Zr3S in Pm-3n, No. 223; ML-r2SCAN; incompressibility 118 GPa
Tb3As2S in Immm, No. 71; ML-r2SCAN+rVV10; incompressibility 91 GPa